Estimates, from a fitted model

# ML-estimated high-frequency dielectric constant; ML-estimated Debye temperature [K]; ML-estimated static permittivity
BaIn2B2O7 3.26 359 10.9
Mg4SbAs5O7 5.4 367 10.5
Sr2Cu3BiBO8 4.78 357 15.6
monoclinic O7F2 [C2/c, monoclinic] 2.71 190 3.63
GdTa5Ge2O16 5.2 406 41.0
SmFe0.25Mn0.75AsO 9.4 289 20.9
Al2(CN2)3 3.62 611 7.3
Cd0.95Zn0.05As2 11.2 216 17.1
K4InBiS5 4.51 199 11.6
ZnCaP4Si2 9.2 397 14.8
K2Pd3O4 4.94 254 8.8
SmZn3P3 12.3 353 20.5
Eu0.99Sr0.01S 5.9 272 12.8
BrNRe 8.5 226 10.5
CoBr 4.90 168 7.4
trigonal Li3GdSb2 [P-3m1, trigonal] 11.6 284 20.6
Ba2Mg2Al12O22 2.69 563 9.3
Al0.28In0.0388Zn0.0012Ga0.68N 4.81 659 9.9
As8Pb9S21 9.1 187 42.6
CsZrAlO4 [Imma] 3.27 408 12.0
Ge2MgCoO6 3.29 530 8.9
CoBr3 5.2 147 5.8
RhBr3 6.1 164 6.4
Li2Cr2Hg3Te7 11.6 139 16.4
cubic Pt0.92Pd0.08Sb2 [Pa-3, cubic] 32.1 284 32.7
CuZnS2 7.7 306 9.8
Ge2Sb2Te4O 29.4 186 95
CeTeBr 6.1 192 13.6
SbF5 2.03 234 4.89
Sr5Dy6S14 5.3 278 14.2
ZnCa2Ga2N4 5.6 516 17.9
Pb3FeNb2O9 6.3 325 72